Machine-learning estimates, not calculations

Calculations on Ge on Ga's site next to interstitial Cr in beta-Ga2O3 (C2/m) with ML-predicted HSE06 hybrid DFT (remark: shallow levels aren't counted) yield a triple donor level (2+/3+) above E_v of 2.41 eV.